ML-DFT (r2SCAN) gives Si0.62Mg0.23Al0.15O1.7 glass (remark: a learned potential made the glass) a ΔEf of -2.94 eV per atom.
ML-DFT (r2SCAN) gives amorphous Si71Cr22Sb7 oxide (remark: a learned potential made the glass) a ΔEf of -2.68 eV per atom.
ML-DFT (r2SCAN) predicts that Si0.65La0.27Ti0.08O1.86 glass (remark: a learned potential made the glass) has a ΔEf of -3.16 eV per atom.
ML-DFT (r2SCAN) gives amorphous Si64Mg29Ta7 oxynitride with 28% N (remark: a learned potential made the glass) a ΔEf of -2.34 eV per atom.
ML-r2SCAN+D3 gives amorphous Ga15Si9Se60Te16 (remark: a learned potential made the glass) a ΔEf of -0.28 eV per atom.
ML-DFT (r2SCAN) gives Si0.38Al0.34Sr0.28O1.55 glass (remark: a learned potential made the glass) a ΔEf of -3.15 eV per atom.
ML-DFT (r2SCAN) predicts that silicon tantalum oxynitride glass (Ta/(Si+Ta) = 0.33, N/(N+O) = 0.4) (remark: a learned potential made the glass) has a ΔEf of -2.07 eV per atom.
ML-DFT (r2SCAN) predicts that zirconium silicon lanthanum oxynitride glass (Si/(Zr+Si+La) = 0.31, La/(Zr+Si+La) = 0.22, N/(N+O) = 0.4) (remark: a learned potential made the glass) has a ΔEf of -2.50 eV per atom.
ML-r2SCAN+D3 gives As0.14Te0.43S0.43 glass (remark: a learned potential made the glass) a ΔEf of 0.05 eV per atom.
ML-DFT (r2SCAN) gives Si0.64Sr0.28Ta0.08O1.76 glass (remark: a learned potential made the glass) a ΔEf of -3.04 eV per atom.
ML-r2SCAN+D3 predicts that amorphous Sb26As18Ga56 (remark: a learned potential made the glass) has a ΔEf of -0.27 eV per atom.
ML-r2SCAN+D3 predicts that amorphous Ge17Sb16Si8Se59 (remark: a learned potential made the glass) has a ΔEf of -0.22 eV per atom.
ML-DFT (r2SCAN) predicts that Si0.8Mg0.15Ti0.05O1.85 glass (remark: a learned potential made the glass) has a ΔEf of -2.91 eV per atom.
ML-r2SCAN+D3 gives Ga0.21Sb0.16Te0.63 glass (remark: a learned potential made the glass) a ΔEf of -0.14 eV per atom.
ML-r2SCAN+D3 predicts that Si0.33Se0.67 glass (remark: a learned potential made the glass) has a ΔEf of -0.39 eV per atom.
ML-DFT (r2SCAN) predicts that silicon scandium oxynitride glass (Sc/(Si+Sc) = 0.29, N/(N+O) = 0.09) (remark: a learned potential made the glass) has a ΔEf of -2.92 eV per atom.
ML-r2SCAN+D3 gives Ge0.07As0.23Sb0.1S0.6 glass (remark: a learned potential made the glass) a ΔEf of -0.14 eV per atom.
ML-r2SCAN+D3 predicts that amorphous As48Si9S43 (remark: a learned potential made the glass) has a ΔEf of -0.15 eV per atom.
ML-DFT (r2SCAN) predicts that tellurium tantalum oxynitride glass (Ta/(Te+Ta) = 0.11, N/(N+O) = 0.22) (remark: a learned potential made the glass) has a ΔEf of -1.34 eV per atom.
ML-DFT (r2SCAN) predicts that amorphous Al54Si27Ti10Sr9 oxide (remark: a learned potential made the glass) has a ΔEf of -3.11 eV per atom.
ML-r2SCAN+D3 predicts that Ge0.03Sb0.14Se0.83 glass (remark: a learned potential made the glass) has a ΔEf of 0.00 eV per atom.
ML-r2SCAN+D3 gives Si0.08As0.08Te0.29Se0.55 glass (remark: a learned potential made the glass) a ΔEf of -0.04 eV per atom.
ML-DFT (r2SCAN) predicts that Si0.56Al0.25Mg0.19O1.69 glass (remark: a learned potential made the glass) has a ΔEf of -2.97 eV per atom.
ML-r2SCAN+D3 predicts that Ga0.22Ge0.07Sb0.65S0.06 glass (remark: a learned potential made the glass) has a ΔEf of -0.10 eV per atom.
ML-DFT (r2SCAN) gives amorphous Ge90Al10 oxynitride with 9% N (remark: a learned potential made the glass) a ΔEf of -2.03 eV per atom.
ML-DFT (r2SCAN) gives Mg0.84Al0.16O1.08 glass (remark: a learned potential made the glass) a ΔEf of -2.80 eV per atom.
ML-DFT (r2SCAN) predicts that La0.75Si0.13Al0.12O1.57 glass (remark: a learned potential made the glass) has a ΔEf of -3.46 eV per atom.
ML-r2SCAN+D3 gives Sb0.21Se0.27S0.52 glass (remark: a learned potential made the glass) a ΔEf of -0.02 eV per atom.
ML-DFT (r2SCAN) predicts that Si0.79La0.21O1.9 glass (remark: a learned potential made the glass) has a ΔEf of -3.09 eV per atom.
ML-r2SCAN+D3 gives amorphous Ga22Si8Se70 (remark: a learned potential made the glass) a ΔEf of -0.38 eV per atom.
ML-DFT (r2SCAN) gives Mg0.48Sr0.31Ge0.21O1.21 glass (remark: a learned potential made the glass) a ΔEf of -2.76 eV per atom.
ML-r2SCAN+D3 predicts that amorphous As37Ga46S17 (remark: a learned potential made the glass) has a ΔEf of -0.41 eV per atom.